Surrogate-model predictions

We ran ML-estimated r²SCAN+rVV10 on Nb3Au(100)/titanium trisulfide (001) (remark: this method failed a lab check: work of separation) and found that its interface separation energy is 2.55 J/m². We ran ML-estimated r²SCAN+rVV10 on R-3m PtCoO2(0001) on Pnna GeAsSe(001) (remark: this method failed a lab check: work of separation) and found that its interface separation energy is 2.69 J/m². We ran ML-estimated r²SCAN+rVV10 on nickel monoboride (111)/YMg(110) and found that its interface separation energy is 2.98 J/m². We ran ML-estimated r²SCAN+rVV10 on LaMg(111)/actinium dihydride (111) and found that its interface separation energy is 1.23 J/m². We ran ML-estimated r²SCAN+rVV10 on Pm-3n Nb3Ge(100) on Pnma PtGe(001) and found that its interface separation energy is 3.53 J/m². When bcc tungsten(100)/zirconium monosulfide (001) is calculated with ML-estimated r²SCAN+rVV10, the interface separation energy is 2.66 J/m². When zirconium monosulfide (001)/scandium antimonide (100) is calculated with ML-estimated r²SCAN+rVV10, the interface separation energy is 0.67 J/m². We ran ML-estimated r²SCAN+rVV10 on P63/mmc PdTe(10-10) on P4/mcc TaTe4(100) and found that its interface separation energy is 0.37 J/m². When calcium telluride (100)/rubidium fluoride (100) is calculated with ML-estimated r²SCAN+rVV10, the interface separation energy is 0.37 J/m². When silver thiophosphate (100)/zinc germanium nitride (100) is calculated with ML-estimated r²SCAN+rVV10, the interface separation energy is 0.77 J/m². When tantalum phosphide (001)/zirconium(10-11) is calculated with ML-estimated r²SCAN+rVV10, the interface separation energy is 4.81 J/m². We ran ML-estimated r²SCAN+rVV10 on tungsten disilicide (110)/SrHg(100) and found that its interface separation energy is 2.09 J/m². We ran ML-estimated r²SCAN+rVV10 on Pm-3m HfRu(111) on P63/mmc V2GaC(0001) and found that its interface separation energy is 4.94 J/m². We ran ML-estimated r²SCAN+rVV10 on potassium magnesium fluoride (100)/SrGa4O7(100) and found that its interface separation energy is 1.05 J/m². We ran ML-estimated r²SCAN+rVV10 on Fm-3m PbTe(100) on Pbcn BiVO4(010) and found that its interface separation energy is 0.38 J/m². We ran ML-estimated r²SCAN+rVV10 on P6/mmm TiB2(0001) on Pm-3m YZn(100) and found that its interface separation energy is 4.6 J/m². When SrGa4(101)/molybdenum(100) is calculated with ML-estimated r²SCAN+rVV10, the interface separation energy is 3.59 J/m². We ran ML-estimated r²SCAN+rVV10 on lanthanum copper oxysulfide (102)/cubic lead titanate (100) and found that its interface separation energy is 1.5 J/m². When zirconium monosulfide (001)/strontium selenide (100) is calculated with ML-estimated r²SCAN+rVV10 (remark: this method failed a lab check: work of separation), the interface separation energy is 0.36 J/m². When TiTc(111)/MgPd(110) is calculated with ML-estimated r²SCAN+rVV10, the interface separation energy is 2.83 J/m². When the interface between cerium(111) and strontium fluoride (111) (fluorite structure) is calculated with ML-estimated r²SCAN+rVV10 (remark: this method failed a lab check: a work of adhesion's change between two substrates), the work of interfacial separation per unit area is 0.63 J/m². When dicobalt silicide (100)/MgAu(110) is calculated with ML-estimated r²SCAN+rVV10, the interface separation energy is 2.79 J/m². When P63/mmc Zr(0001) on Pm-3m KMgF3(100) is calculated with ML-estimated r²SCAN+rVV10 (remark: this method failed a lab check: work of separation), the interface separation energy is 0.84 J/m². We ran ML-estimated r²SCAN+rVV10 on lead sulfide (111)/MgPdF6(0001) and found that its interface separation energy is 1.26 J/m². When palladium monosilicide (101)/MgPd(100) is calculated with ML-estimated r²SCAN+rVV10, the interface separation energy is 3.03 J/m². We ran ML-estimated r²SCAN+rVV10 on cadmium silicon arsenide (110)/PZT 50/50 (100) [perovskite (110)] and found that its interface separation energy is 0.95 J/m². We ran ML-estimated r²SCAN+rVV10 on P-3m1 PtSe2(0001) on F-43m AlP(111)A (remark: this method failed a lab check: work of separation) and found that its interface separation energy is 0.74 J/m². We ran ML-estimated r²SCAN+rVV10 on the interface between yttrium(0001) and Sr-terminated strontium hafnate (010) (orthorhombic perovskite structure) (remark: this method failed a lab check: a work of adhesion's change between two substrates) and found that its work of interfacial separation per unit area is 1.54 J/m². We ran ML-estimated r²SCAN+rVV10 on Fd-3m NdPt2(110) on Pm-3m TmMg(110) and found that its interface separation energy is 3.36 J/m². When the interface between bismuth(0001) and zinc tungstate (010) (wolframite structure) is calculated with ML-estimated r²SCAN+rVV10 (remark: this method failed a lab check: a work of adhesion's change between two substrates), the work of interfacial separation per unit area is 0.32 J/m². When chromium monoboride (021)/silica(101) [I-42d] is calculated with ML-estimated r²SCAN+rVV10 (remark: this method failed a lab check: work of separation), the interface separation energy is 2.44 J/m². We ran ML-estimated r²SCAN+rVV10 on CaMg2Sb2(0001)/zirconium disulfide (0001) and found that its interface separation energy is 0.48 J/m².